Predictions of a model fitted to DFT

When monoclinic Ag1 Cd3 P1 S6 (Cc) is calculated with ML-r²SCAN, the hole mass is 1.7 mₑ.
We ran ML-r2SCAN+rVV10 with HSE06 band edges on P6̄m2 InSe(0001) on top of P4₂/mnm SnO₂(101), coincidence cell 2 and found that its valence band step from SnO₂ to InSe is 2.4 eV.